cubic zinc indium chromium sulfide (ZnInCr$_{4}$S$_{8}$) (F$\bar{4}$3m) by ML-r²SCAN (remark: without LO-TO splitting) → ω$_{max}$(Γ) 364 cm^-1
Cs2Hg3C2S2O13 (C2) by ML-r²SCAN (remark: without LO-TO splitting) → ω$_{max}$(Γ) 1553 cm^-1
hexagonal Ca$_{3}$Sr$_{3}$As$_{4}$P$_{2}$ (P$\bar{6}$2m) by ML-r²SCAN+rVV10 (remark: without LO-TO splitting) → ω$_{max}$(Γ) 369 cm^-1
hexagonal Co$_{2}$SbK$_{2}$ (P6$_{3}$/mmc) by ML-r²SCAN+rVV10 (remark: without LO-TO splitting) → ω$_{max}$(Γ) 285 cm^-1
cubic PtSO$_{4}$ (Im$\bar{3}$m) by ML-r²SCAN (remark: without LO-TO splitting) → ω$_{max}$(Γ) 1157 cm^-1
monoclinic Tl$_{5}$K$_{2}$BSe$_{3}$S$_{2}$ (P2/c) by ML-r²SCAN (remark: without LO-TO splitting) → ω$_{max}$(Γ) 798 cm^-1
KAgC2 (P4/mmm) by ML-r²SCAN (remark: without LO-TO splitting) → ω$_{max}$(Γ) 1939 cm^-1
YNiAl (P2/m) by ML-r²SCAN (remark: without LO-TO splitting) → ω$_{max}$(Γ) 314 cm^-1
KCuHF6 (P1) by ML-r²SCAN (remark: without LO-TO splitting) → ω$_{max}$(Γ) 2706 cm^-1
Ba2YGaO5 (Imma) by ML-r²SCAN (remark: without LO-TO splitting) → ω$_{max}$(Γ) 759 cm^-1
HfWIrCu (Fmm2) by ML-r²SCAN (remark: without LO-TO splitting) → ω$_{max}$(Γ) 223 cm^-1
Y6Sc3InS14 (P321) by ML-r²SCANh (remark: without LO-TO splitting) → ω$_{max}$(Γ) 364 cm^-1
monoclinic hafnium niobium vanadium carbide (Hf$_{3}$Nb$_{2}$V$_{4}$C$_{5}$) (C2/m) by ML-r²SCAN (remark: without LO-TO splitting) → ω$_{max}$(Γ) 696 cm^-1
rhombohedral NaSbSe$_{2}$ (R$\bar{3}$m) by ML-r²SCAN+U (remark: without LO-TO splitting) → ω$_{max}$(Γ) 195 cm^-1
BaHfSeS2 (Pnma) by ML-r²SCAN+rVV10 (remark: without LO-TO splitting) → ω$_{max}$(Γ) 393 cm^-1
CaSn2(BO3)2 (R-3) by ML-HSE (remark: without LO-TO splitting) → ω$_{max}$(Γ) 1286 cm^-1